Surrogate-model predictions for possibly hypothetical materials (not calculations).

compound, space group, theory, work function [eV]
C1 Cr2 Os1(10-10), "P63/mmc, no. 194", ML-r2SCAN, 4.82